# A fitted model's guesses for real and hypothetical materials

ML-r²SCAN+rVV10 with HSE06 band edges gives NiFe$_2$O$_4$(100) [Imma] [spinel (110)] contacted by Cr$_2$AlC(0001) [P6$_3$/mmc] (remark: this method failed a lab check) an E$_c$ − E$_F$ at the interface of 1.12 eV.